Machine-learning estimates for known or invented materials (not calculations).

crystal, space group, method, mean sound speed [km/s]
rhombohedral La5Te8Pb3, "R3m, rhombohedral", ML-r2SCAN+rVV10, 1.82
trigonal Ca2AsSi, "P3m1, trigonal", ML-r2SCAN+rVV10, 3.53
monoclinic Y2CoGe2, "C2/m, monoclinic", ML-DFT-r2SCAN, 3.48
Ni2CuGe3(PO4)6, R3, ML-r2SCAN+U, 4.56
orthorhombic Mg2ZnSn5Se11, "Imm2, orthorhombic", ML-DFT-r2SCAN, 2.10
cubic ScGaF6, "Fm-3m, cubic", ML-DFT-r2SCAN, 4.44
tetragonal CaFe2Rh2, "P4/mbm, tetragonal", ML-DFT-r2SCAN, 2.84
monoclinic Ba2CdInAu2Se6, "P2_1/m, monoclinic", ML-r2SCAN+rVV10, 1.83
hexagonal Mg4ZnCuRh18, "P-6m2, hexagonal", ML-DFT-r2SCAN, 3.20
LaAlH6, R-3m, ML-DFT-r2SCAN, 4.03
tetragonal Sr2PtO4, "I4/mmm, tetragonal", ML-DFT-r2SCAN, 3.34
monoclinic Cs14NbV2Se18, "Cm, monoclinic", ML-r2SCAN+rVV10, 1.38
YThSiIr3, P63/mmc, ML-DFT-r2SCAN, 2.53
orthorhombic WPtRh, "Amm2, orthorhombic", ML-DFT-r2SCAN, 3.09
tetragonal Y2Zr3GeBiSb, "P4mm, tetragonal", ML-DFT-r2SCAN, 2.81
monoclinic Ca4Ga5As, "Pm, monoclinic", ML-DFT-r2SCAN, 3.16
orthorhombic AuCrS2, "Pbcm, orthorhombic", ML-DFT-r2SCAN, 2.45
tetragonal UIn21Ga26FeSn7, "P4/nmm, tetragonal", ML-DFT-r2SCAN, 1.78
monoclinic Ca5AgTe6, "C2/m, monoclinic", ML-DFT-r2SCAN, 2.20
rhombohedral NiZr3Se6, "R-3, rhombohedral", ML-DFT-r2SCAN, 2.68
HfZr5Ta7Cu35Ag32, P-31c, ML-DFT-r2SCAN, 2.25
monoclinic Ba2GeS4, "P2_1/m, monoclinic", ML-r2SCAN+rVV10, 2.27
monoclinic Ca2Mn2Al2B, "C2/m, monoclinic", ML-DFT-r2SCAN, 3.92
La2Au3Ga4Sn, P-4m2, ML-DFT-r2SCAN, 2.09